Learned estimates of DFT results for possibly hypothetical materials:

Ag1 In6 Lu1 Mg3 Sc5 (space group No. 99) | ML-r²SCAN | shear modulus 37.0 GPa
O4 S1 Sr2 W1 (space group No. 33), O–S antisite pair, charge: 0 | ML-r²SCAN | energy to exchange two nearby atoms 2.14 eV
C16H19BrN2O (space group P-1) | ML-r2SCAN+rVV10 | formation energy -0.11 eV per atom
Au2 Li1 Y3 (space group No. 123) | ML-r²SCAN | formation energy -0.63 eV per atom
Si3 Ti7 (310) surface (space group No. 67) | ML-r²SCAN | surface energy 2.10 J/m²
NASICON-type lithium titanium phosphate, vacant O site (Va_O), under the most favorable growth conditions for the defect | ML-r2SCAN with HSE06 band edges (remark: further charges may be stable) | formation energy with Fermi level in mid gap 0.13 eV
amorphous Si65Al25Y10 oxide | ML-HSE (remark: a learned potential made the glass) | estimated gap with tail states 5.86 eV
Se10 Sn3 Te3 Th3 W2 (space group No. 73) | ML-r2SCAN+rVV10 | estimated band gap 0.45 eV
ordered Ga0.5Al0.5F3 (100) surface (space group No. 38), from the bulk band edges | ML-r²SCAN | ionization energy 11.60 eV
Sb1 Sc1 Te3 (space group No. 160) | ML-r2SCAN+rVV10 | mean lattice thermal conductivity with one isotope of each element at 300 K by the Boltzmann equation in r2SCAN 2.57 W/(m K)
Ba2 Mo1 Ni1 O6 (112) surface (space group No. 87) | ML-r²SCAN | surface energy 1.00 J/m²
Hg2 O8 Si3 (space group No. 12), neutral vacant O site (Va_O), O-rich | ML-r²SCAN | formation energy 2.70 eV
LiSrNpSe3 (space group P21/m) | ML-r2SCAN+rVV10 | formation energy -1.93 eV per atom
Cd0.6875Zn0.3125Se/Al0.5Ga0.5As0.375Sb0.625 heterojunction, strained to InP (001) | ML-HSE06 with spin–orbit coupling (remark: this method failed a lab check) | electron barrier from the first layer into the second 1.00 eV
KZnF3(110) (Pm-3m)/SiGe(110) (F-43m) heterointerface | ML-r2SCAN+rVV10 with HSE06 band edges | valence offset (film less substrate) -4.69 eV
Ba1 F1 Mg1 Sb1 (space group No. 129), vacant F site (Va_F) | ML-r2SCAN with HSE06 band edges (remark: further charges may be stable) | transition level above valence band (+1/0) 1.41 eV
amorphous Pd88Sn12 oxide | ML-r2SCAN+rVV10 (remark: a learned potential made the glass) | Young's modulus 80 GPa
PdMo (space group Pm-3m), (110) surface | ML-r²SCAN | surface energy 2.15 J/m²
La2 O1 Ru2 Si2 (111) surface (space group No. 115) | an ML model of the study of adsorption in HSE06+D4 (starting from r2SCAN's structures) | adsorption energy of H by HSE06+D4 -0.98 eV
ZrS3 (zirconium trisulfide) (space group No. 11), As on the S site (As_S) | ML-DD-RSH-CAM (remark: further charges may be stable) | transition level above valence band (+1/0) 1.26 eV
Hf3Hg2B4 (space group P-3m1), (0001) surface | ML-vdW-DF3-opt2 | work function 4.64 eV
Ga3 La9 N3 Rb1 (space group No. 14) | ML-r²SCAN | shear modulus 21.8 GPa
Cu3 La2 P4 Pt1 (space group No. 115) | ML-r²SCAN | shear modulus 47.2 GPa
Tb6Co3Cu2Bi3O24 (space group Pc) | ML-r2SCAN+U | electron effective mass 2.10 electron masses